Neither calculated nor measured, every value below is a machine-learned model's estimate of what the named method would find. Some random noise has been added.

The pairing energy (neutral defects, > 0 is attractive) obtained with estimated HSE06 for Cr on Si's site next to Te on C's site in 4H-SiC (P63mc) is 3.94 eV.
Question: For Ni on Al's site next to interstitial Nb in α-Al2O3 (R-3c), what is the binding energy (positive if they attract) (between neutral defects) in estimated HSE06? Answer: 4.7 eV.
Method: estimated HSE06; property: neutral-pair binding energy (positive when the pair is more stable than its separate neutral parts); structure: the Ba_Mo substitutional defect paired with an added Li atom on top of the layer at nearest-neighbour distance in 1L MoSe$_{2}$; value: 1.9 eV.
Question: For the O-F pair (O_i–F_As) in AlAs (aluminum arsenide), what is the pair binding energy (positive means attraction) for neutral defects in estimated HSE06? Answer: about 3.79 eV.
For the binding energy (separated minus paired, all defects neutral) of the In_Mo substitutional defect with a single Si atom replacing S as its nearest neighbour in 1L MoS$_{2}$, estimated HSE06 yields 1.1 eV.
For As substituting for Be complexed with Y substituting for Be in bromellite (BeO), the estimated HSE06 binding energy (positive if they attract) (between neutral defects) is 0.5 eV.
Estimated HSE06 | Br substituting for O adjacent to a Zr self-interstitial in zircon (ZrSiO₄) | association energy (neutral pair from neutral constituents, > 0 is attractive) | -1.20 eV
